# Machine-learning estimates for materials that may not exist (not calculations)

With ML-r²SCAN+rVV10, we obtain for a-Sn42As35P23 (at.%) (remark: a learned potential made the glass) a Young's modulus of 43.4 GPa.